RhCu4Mg (C2/m)
functional: ML-r2SCAN meta-GGA
ρ0λ along the best axis: 9.6 ×10⁻¹⁶ Ω m²

tetragonal Ge6AuMg (P4/mmm)
functional: ML-r2SCAN meta-GGA
ρ0λ along the best axis: 13.6 ×10⁻¹⁶ Ω m²

rhombohedral LaCuZnGa (R3m)
functional: ML-r2SCAN meta-GGA
ρ0λ along the best axis: 12.7 ×10⁻¹⁶ Ω m²

trigonal PtGaPdO6 (P-31c)
functional: ML-r2SCAN meta-GGA
ρ0λ along the best axis: 31.8 ×10⁻¹⁶ Ω m²

tetragonal Th4Tl2Ga12Os3Pd9 (P4/mmm)
functional: ML-r2SCAN meta-GGA
ρ0λ along the best axis: 14.6 ×10⁻¹⁶ Ω m²

GdNi2Sb2 (I4/mmm)
functional: ML-r2SCAN meta-GGA
ρ0λ along the best axis: 16.7 ×10⁻¹⁶ Ω m²

Li2Sn2Te4MoPt2 (I41/amd)
functional: ML-r2SCAN+rVV10
ρ0λ along the best axis: 48.0 ×10⁻¹⁶ Ω m²

Zn2Ga2CuSn2Mo (Pmmm)
functional: ML-r2SCAN meta-GGA
ρ0λ along the best axis: 13.4 ×10⁻¹⁶ Ω m²